# Predictions of a model fitted to DFT for real and hypothetical materials

Ge2WO5 (space group P21, monoclinic), (011) surface, from the bulk band edges / ML-DFT-HSE06 / ionisation energy 6.43 eV
Ni3ZnSb8O24 (space group P63, hexagonal), (10-10) surface, from the bulk band edges / ML-DFT-r2SCAN / ionisation energy 7.82 eV
Ni3(BO3)2 (space group Pnnm), (001) surface, from the bulk band edges / ML-r²SCAN+U / ionisation energy 6.05 eV
CrAlCaO4 (space group Pnma, orthorhombic), (010) surface, from the bulk band edges / ML-DFT-r2SCAN / ionisation energy 4.77 eV
HfCrAgS4 (space group Imma, orthorhombic), (110) surface, from the bulk band edges / ML-DFT-HSE06 / ionisation energy 6.05 eV
Mg3B6C8 (space group C2/c, monoclinic), (100) surface, from the bulk band edges / ML-DFT-HSE06 / ionisation energy 3.22 eV
LiSiS2 (space group P2/c, monoclinic), (110) surface, from the bulk band edges / ML-DFT-HSE06 / ionisation energy 5.98 eV
FrMo3O8 (space group P-3m1), (01-13) surface, from the bulk band edges / ML-r²SCAN+U / ionisation energy 6.15 eV
LaCoO3 (space group R-3c), (11-20) surface, from the bulk band edges / ML-DFT-r2SCAN / ionisation energy 5.88 eV
PtBa2O3 (space group Immm, orthorhombic), (017) surface, from the bulk band edges / ML-DFT-HSE06 / ionisation energy 3.75 eV
BaCd2P2O8 (space group R-3, rhombohedral), (11-29) surface, from the bulk band edges / ML-DFT-HSE06 / ionisation energy 8.04 eV
NbRhBa2O6 (space group Fm-3m, cubic), (331) surface, from the bulk band edges / ML-DFT-r2SCAN / ionisation energy 4.84 eV